These calculated values have been blurred a little, so none is exact

Within approximate HSE, Ca on In's site in bixbyite In2O3 [Ia-3] (remark: the host may rearrange around Ca_In(+1)) is found to have a (+1/0) level relative to the valence band maximum of 0.85 eV.
Within approximate r²SCAN, diffusion of interstitial In in monoclinic HfO2 (1+ charge state) is found to have a ΔE_m for migration in the (1 0 0) plane of 2.18 eV.
Within approximate HSE, an As–C defect pair (As_N–C_N) in wurtzite GaN [P63mc] is found to have an E_bind (> 0 is attractive) for As_N[0] + C_N[-1] → (As_N-C_N)[-1] of -0.02 eV.
An O–vacancy defect pair (O_C–V_C) in 4H-SiC was studied in approximate HSE, where its (+4/+2) level relative to the valence band maximum equals 0.2 eV.
A Be–Ge defect pair (Be_Al–Ge_Al) in 2H-AlN was studied in approximate HSE, where its E_bind (> 0 is attractive) for Be_Al[0] + Ge_Al[+1] → (Be_Al-Ge_Al)[+1] equals 0.19 eV.
A vacancy–H defect pair (V_O–H_i) in alpha-Al2O3 was studied in approximate HSE (remark: the atom fills the vacancy), where its E_bind (> 0 is attractive) for V_O[0] + H_i[+1] → (V_O-H_i)[+1] equals 3.49 eV.
A vacancy–vacancy defect pair (V_La–V_O) in A-La2O3 was studied in approximate HSE (remark: the host may rearrange around v_La–v_O(0); the host may rearrange around v_La(0)), where its E_bind (> 0 is attractive) for neutral defects equals 5.36 eV.
Within approximate HSE, Al on B's site next to B on N's site in h-BN [P63/mmc] (remark: B_N(+1) may not be converged) is found to have an E_bind (> 0 is attractive) for Al_B[0] + B_N[+1] → (Al_B-B_N)[+1] of 1.82 eV.
Within approximate HSE, Ga on Zr's site next to N on O's site in monoclinic ZrO2 [P21/c] is found to have a (+4/+3) level relative to the valence band maximum of 0.83 eV.
Within approximate HSE, a Se–Te defect pair (Se_Si–Te_Si) in diamond cubic Si is found to have an E_bind (> 0 is attractive) for neutral defects of 1.44 eV.
Zr on Ga's site next to a vacancy of Ga in β-Ga2O3 [C2/m] was studied in approximate HSE (remark: Zr_Ga–v_Ga(+2) can rearrange into a lower defect; the host may rearrange around Zr_Ga–v_Ga(+2); Zr_Ga–v_Ga can rearrange into a lower defect; v_Ga(+1) can rearrange into a lower defect; the host may rearrange around v_Ga(+1); v_Ga can rearrange into a lower defect), where its E_bind (> 0 is attractive) for Zr_Ga[+1] + V_Ga[+1] → (Zr_Ga-V_Ga)[+2] equals -0.46 eV.
Within approximate r²SCAN, diffusion of interstitial P in wurtzite ZnO (3+ charge state) (remark: In r2SCAN a form with the displaced host atom further from the guest, or the host further rearranged, lies up to 0.3 eV below the lowest compact form; At the lowest form or the saddle a carrier is only weakly bound, and spreads over much of the supercell) is found to have a ΔE_m for migration in the (0 0 1) plane of 1.78 eV.